{"compound": "KMgZnCl₅", "space_group": "C2/c, monoclinic", "method": "ML-r²SCAN and r²SCAN+rVV10", "electronic permittivity": 2.7}
{"compound": "ZnAu₂O₄", "space_group": "C2/m, monoclinic", "method": "ML-HSE06", "electronic permittivity": 5.9}
{"compound": "Cu3TaO4", "space_group": "I-4", "method": "ML-r²SCAN", "electronic permittivity by r2SCAN": 5.7}
{"compound": "MgSnSb₂SF₁₄", "space_group": "P2₁/c, monoclinic", "method": "ML-HSE06", "electronic permittivity": 2.2}
{"compound": "CaZnSi₃O₈", "space_group": "P1̄, triclinic", "method": "ML-r²SCAN", "electronic permittivity": 2.6}
{"compound": "CsK₃Li₂Ta₄O₁₃", "space_group": "P1̄, triclinic", "method": "ML-r²SCAN", "electronic permittivity by r2SCAN": 2.9}
{"compound": "BS2", "space_group": "P21", "method": "ML-r²SCAN", "electronic permittivity by r2SCAN": 4.5}
{"compound": "Mg₂MoO₅", "space_group": "Cmcm, orthorhombic", "method": "ML-r²SCAN", "electronic permittivity": 4.0}